Learned estimates of DFT results for possibly hypothetical materials (not simulated directly):

At the ML-DFT (r2SCAN) level, Hf$_3$Rh$_2$IrGa$_3$ intermetallic (P1) shows an E$_f$ of -0.86 eV per atom.
At the ML-DFT (r2SCAN) level, the gallium carbide Ga$_3$C (P-3m1) shows an E$_f$ of 0.12 eV per atom.
At the ML-r2SCAN+rVV10 level, the magnesium gold indium selenide MgAuInSe$_3$ (Cm) shows an E$_f$ of -0.70 eV per atom.
According to ML-r2SCAN+rVV10, Th$_4$Zr$_4$SnSbTe$_6$ (P6$_3$/mmc) has an E$_f$ of -1.11 eV per atom.
At the ML-DFT (r2SCAN) level, Cu$_2$GaBi intermetallic (P2$_1$/m) shows an E$_f$ of 0.08 eV per atom.
At the ML-DFT (r2SCAN) level, Sc4InGaN2 (P-6m2) shows an E$_f$ of -1.33 eV per atom.
At the ML-DFT (PBEsol) level, KHo$_4$Al$_2$C$_6$N$_2$ (C2/m) shows an E$_f$ of -0.61 eV per atom.
At the ML-DFT-LDA level, SnCo7 (Fm-3m) shows an E$_f$ of 0.09 eV per atom.